largely disordered Hf3Tl on a-ZrO2, with 2 interfacial O atoms per nm²; ML-r2SCAN meta-GGA (remark: a learned potential made the glass; this method failed a lab check); effective gate work function φm,eff 3.56 eV
crystalline TaC on amorphous Al2O3; ML-r2SCAN meta-GGA (remark: a learned potential made the glass; this method failed a lab check); effective gate work function φm,eff 3.80 eV
Re3Mo on a-SiO2; ML-r2SCAN meta-GGA (remark: a learned potential made the glass; this method failed a lab check); effective gate work function φm,eff 4.11 eV
crystalline AlIr on a-ZrO2, with 7 interfacial O atoms per nm²; ML-r2SCAN meta-GGA (remark: a learned potential made the glass; this method failed a lab check); effective gate work function φm,eff 4.36 eV
largely disordered NbTl on a-ZrO2; ML-r2SCAN meta-GGA (remark: a learned potential made the glass; this method failed a lab check); effective gate work function φm,eff 3.88 eV
NiRe on amorphous Al2O3 with 7 O/nm² between them; ML-r2SCAN meta-GGA (remark: a learned potential made the glass; this method failed a lab check); effective gate work function φm,eff 5.49 eV
crystalline Ru3Ir on a-ZrO2; ML-r2SCAN meta-GGA (remark: a learned potential made the glass; this method failed a lab check); effective gate work function φm,eff 4.67 eV
Mo3Tl on a-HfO2; ML-r2SCAN meta-GGA (remark: a learned potential made the glass; this method failed a lab check); effective gate work function φm,eff 3.96 eV
Sc3Bi on amorphous Al2O3; ML-r2SCAN meta-GGA (remark: a learned potential made the glass; this method failed a lab check); effective gate work function φm,eff 3.36 eV
W3Rh on amorphous HfO2; ML-r2SCAN meta-GGA (remark: a learned potential made the glass; this method failed a lab check); effective gate work function φm,eff 4.03 eV
crystalline V3TiN4 on a-ZrO2; ML-r2SCAN meta-GGA (remark: a learned potential made the glass; this method failed a lab check); effective gate work function φm,eff 3.81 eV
Re3Ta on a-ZrO2; ML-r2SCAN meta-GGA (remark: a learned potential made the glass; this method failed a lab check); effective gate work function φm,eff 4.10 eV